ML-r2SCAN predicts that the (10-14) surface of ErHgSn (P63/mmc) has a surface energy per unit area of 0.76 J/m^2. ML-r2SCAN predicts that the Y-Zn-Al compound YZnAl$_{2}$ (P4/mmm) has an intraband plasma frequency of 5.65 eV. ML-r2SCAN gives the (116) facet of YMnFeP$_{2}$ (yttrium manganese iron phosphide) (I$\bar{4}$m2) a workfunction of 3.75 eV. ML-r2SCAN+rVV10 with HSE06 band edges predicts that Ir(001) on YVO4(110) (zircon structure) has an n-type SBH of 0.75 eV.